Co(0001)/ζ-Fe2N-type V$_2$C(111) was studied in ML-r2SCAN+rVV10 (remark: this method failed a lab check), where its work of interfacial separation per unit area equals 3.9 J/m2.
Within ML-r2SCAN+rVV10, Al$_3$Sc(111)/FeSi-type CoSi(001) (remark: this method failed a lab check) is found to have a work of interfacial separation per unit area of 2.9 J/m2.
Pd(001) on Si3N4(10−10) (α-silicon nitride structure) was studied in ML-r2SCAN+rVV10 (remark: this method failed a lab check), where its work of interfacial separation per unit area equals 2.6 J/m2.
Re(0001)/olivine-type BeAl$_2$O$_4$(101) was studied in ML-r2SCAN+rVV10 (remark: this method failed a lab check), where its work of interfacial separation per unit area equals 1.5 J/m2.
Ni(111)/MnP-type PtSi(011) was studied in ML-r2SCAN+rVV10 (remark: this method failed a lab check), where its work of interfacial separation per unit area equals 3.4 J/m2.
TiAl(101)/anti-CdI2-type Nb$_2$C(01−11) was studied in ML-r2SCAN+rVV10 (remark: this method failed a lab check), where its work of interfacial separation per unit area equals 3.7 J/m2.
Within ML-r2SCAN+rVV10, Pd(001)/litharge-type PbO(001) (remark: this method failed a lab check) is found to have a work of interfacial separation per unit area of 1.4 J/m2.
Sb(0001)/Ti-terminated orthorhombic perovskite-type CaTiO$_3$(010) was studied in ML-r2SCAN+rVV10 (remark: this method failed a lab check), where its work of interfacial separation per unit area equals 0.4 J/m2.
Rh(111)/niobium monoxide-type NbO(110) was studied in ML-r2SCAN+rVV10 (remark: this method failed a lab check), where its work of interfacial separation per unit area equals 4.0 J/m2.
Within ML-r2SCAN+rVV10, Ba(110)/β-NaFeO2-type MgSiN$_2$(100) (remark: this method failed a lab check) is found to have a work of interfacial separation per unit area of 1.7 J/m2.
CuPd(110)/ilmenite-type MgTiO$_3$(0001) was studied in ML-r2SCAN+rVV10 (remark: this method failed a lab check), where its work of interfacial separation per unit area equals 1.0 J/m2.
Pb(001)/rock salt-type ZrN(110) was studied in ML-r2SCAN+rVV10 (remark: this method failed a lab check), where its work of interfacial separation per unit area equals 1.7 J/m2.